Machine-learning estimates, not calculations

* β-Ga2O3 (C2/m), Cu atom occupying a Ga site next to a vacancy on the O site: estimated HSE06 neutral binding energy 3.71 eV
* monoclinic HfO2 (P21/c), one S atom in place of a host O atom directly beside interstitial C: ML-HSE06 energy lowering upon pairing, S_O(0) + C_i(0) → S_O–C_i(0) 0.96 eV
* monoclinic ZrO2 (P21/c), Na_Zr substitutional defect immediately neighbouring the Zr monovacancy: ML-estimated HSE06 fixed-charge binding energy for Na_Zr(-3) + v_Zr(-2) → Na_Zr–v_Zr(-5) 0.13 eV
* theta-Al2O3 (C2/m), empty Al lattice site next to a single Nb atom replacing Al: ML-HSE06 binding energy (attraction positive) for Nb_Al(+2) + v_Al(0) → Nb_Al–v_Al(+2) 0.4 eV
* quartz-type GeO2, copper atom at an interstitial site beside sulfur at an oxygen site: ML-estimated HSE06 binding energy associated with S_O(+1) + Cu_i(+1) → S_O–Cu_i(+2) 0.03 eV
* silicon, Ni_i defect directly beside Au at a site normally held by Si: ML-predicted HSE06 neutral-state association energy 0.64 eV